At the ML-r2SCAN with HSE06 band edges level, N on O's site in BaZrO3 (I4/mcm) (remark: further charges may be stable) shows a transition level above valence band (+1/0) of 1.60 eV.